Surrogate-model predictions

Task: estimate the ML-HSE06 + spin-orbit coupling result for In0.375Ga0.625As/Al0.625Ga0.375As0.875Sb0.125 on In0.15Ga0.85As(001) (remark: this method failed a lab check).
Answer: hole barrier from the first layer into the second 0.24 eV